## Cs4MgBi2 [#14], Al on the Mg site
ML-hybrid DFT (HSE06) results
remark: further charges may be stable
acceptor level (0/−) above Ev: 1.05 eV

## CdAl2O(BO3)2 [#155], interstitial H
ML-hybrid DFT (HSE06) results
remark: further charges may be stable
acceptor level (0/−) above Ev: 4.43 eV